Estimated by a model fitted to DFT

Fm-3m LuS(100) on Pca21 HfO2(100)
functional: ML-estimated r2SCAN+rVV10
remark: this method failed a lab check: work of separation
work of separation: 1.33 J m-2

ZrN(100) [Fm-3m] on top of PbTiO3(100) [P4mm]
functional: ML-estimated r2SCAN+rVV10
remark: this method failed a lab check: work of separation
work of separation: 1.93 J m-2

RbTbS2(10-14) [R-3m] on top of FeP2(001) [Pnnm]
functional: ML-estimated r2SCAN+rVV10
work of separation: 0.97 J m-2

SrSn2As2(0001) [R-3m] on top of FeNi3(111) [Pm-3m]
functional: ML-estimated r2SCAN+rVV10
work of separation: 1.75 J m-2